Estimates, from a fitted model

If I recall correctly, TaTl2Cl6 has an ML-estimated highest phonon frequency of 296 cm⁻¹.
OK so LiAlC has an ML-estimated highest phonon frequency of 576 cm⁻¹.